{"compound": "cubic I2O3", "space_group": "Ia-3, No. 206", "system": "O diffusion via vacancies, ion charge: -2, path: the easiest", "method": "ML-HSE06 on a learned potential's paths", "migration barrier [eV]": 0.58}
{"compound": "hexagonal AlGa2Co3", "space_group": "P-62m, No. 189", "method": "ML-DFT (r2SCAN)", "bulk modulus [GPa]": 150}